# Neural-network predictions for materials that may not exist (not first-principles results)

When I-42d SiO2(001) on R-3m Ba2PBr(01-12) is calculated with ML-r²SCAN+rVV10 with HSE06 band edges, the VBO (film relative to the substrate) is -5.0 eV.
When the Ia-3 Sc2O3(100)/Fd-3m Gd2Sn2O7(110) heterointerface is calculated with ML-r²SCAN+rVV10 with HSE06 band edges (remark: 4f levels left out), the VBO (film relative to the substrate) is 0.2 eV.
When Pm-3m Ca3SnO(110) on R-3m NaHoS2(0001) is calculated with ML-r²SCAN+rVV10 with HSE06 band edges (remark: 4f levels left out), the VBO (film relative to the substrate) is 3.6 eV.
We ran ML-r²SCAN+rVV10 with HSE06 band edges on the Fm-3m SrSe(100)/F-43m CdSe(100) heterointerface and found that its VBO (film relative to the substrate) is -0.3 eV.
When the P4/nmm NdOBr(001)/P63mc ZnO(11-20) heterointerface is calculated with ML-r²SCAN+rVV10 with HSE06 band edges (remark: 4f levels left out), the VBO (film relative to the substrate) is -1.1 eV.
When the C2/m Zn2V2O7(021)/I-42d CuInSe2(110) heterointerface is calculated with ML-r²SCAN+rVV10 with HSE06 band edges, the VBO (film relative to the substrate) is -2.7 eV.
We ran ML-r²SCAN+rVV10 with HSE06 band edges on the I-42d CuInSe2(110)/Fm-3m BaTe(100) heterointerface and found that its VBO (film relative to the substrate) is 0.2 eV.
When P63mc AlN(10-10) on P63mc CdS(0001)A is calculated with ML-r²SCAN+rVV10 with HSE06 band edges, the VBO (film relative to the substrate) is -0.8 eV.